A machine-learned model estimated all of the following values to approximate the stated functional; they are not calculations or measurements. Some random noise has been added.

Here the relaxed interfacial work of separation for the Ta(110)/MgO(110) (rock salt structure) stack with B at a dose of 5.7e14 cm^-2 between the layers (remark: not checked against measurements) is given by ML-predicted r2SCAN as about 2.4 J/m2.
When substitutional Bi on the Si site adjacent to substitutional Re on the Si site in Si is treated with ML-predicted HSE06, the defect-pair binding energy (all species neutral, positive for attraction) is 1.3 eV.
The ML-predicted HSE06 value of the binding energy (cost of moving the two defects far apart, all species neutral) for the vanadium adatom adjacent to the Si-on-Te substitution in monolayer MoTe2 is 1.6 eV.
If you need the binding energy (cost of moving the two defects far apart, all species neutral) for Cl at an interstitial site in the first coordination shell of an extra Cu atom between lattice sites in germanium, ML-predicted HSE06 gives 0.6 eV.
